1. Pd(110)/SnSe monolayer: ML-r2SCAN+rVV10 with HSE06 band edges (remark: this method failed a lab check) E$_c$ − E$_F$ at the interface 0.7 eV
2. In(101)/GeS monolayer: ML-r2SCAN+rVV10 with HSE06 band edges (remark: this method failed a lab check) E$_c$ − E$_F$ at the interface 0.8 eV
3. monolayer GeS on Ir(110): ML-r2SCAN+rVV10 with HSE06 band edges (remark: this method failed a lab check) E$_c$ − E$_F$ at the interface 0.9 eV
4. CoSi$_2$(111)/SnO monolayer: ML-r2SCAN+rVV10 with HSE06 band edges (remark: this method failed a lab check) E$_c$ − E$_F$ at the interface 1.6 eV
5. monolayer PbI2 on Sb(01-12): ML-r2SCAN+rVV10 with HSE06 band edges (remark: this method failed a lab check) E$_c$ − E$_F$ at the interface 0.0 eV
6. In(001)/MoSe$_2$ monolayer: ML-r2SCAN+rVV10 with HSE06 band edges (remark: this method failed a lab check) E$_c$ − E$_F$ at the interface 0.5 eV
7. ZrN(100)/antimonene monolayer: ML-r2SCAN+rVV10 with HSE06 band edges (remark: this method failed a lab check) E$_c$ − E$_F$ at the interface 0.5 eV
8. Cu(100)/antimonene monolayer: ML-r2SCAN+rVV10 with HSE06 band edges (remark: this method failed a lab check) E$_c$ − E$_F$ at the interface 0.7 eV
9. monolayer ZrSe2 on Zn(0001): ML-r2SCAN+rVV10 with HSE06 band edges (remark: this method failed a lab check) E$_c$ − E$_F$ at the interface 0.2 eV
10. monolayer WSi2N4 on Sn(100): ML-r2SCAN+rVV10 with HSE06 band edges (remark: this method failed a lab check) E$_c$ − E$_F$ at the interface 1.1 eV
11. VN(100)/SnO monolayer: ML-r2SCAN+rVV10 with HSE06 band edges (remark: this method failed a lab check) E$_c$ − E$_F$ at the interface 1.4 eV
12. Mo(111)/PbI$_2$ monolayer: ML-r2SCAN+rVV10 with HSE06 band edges (remark: this method failed a lab check) E$_c$ − E$_F$ at the interface -0.3 eV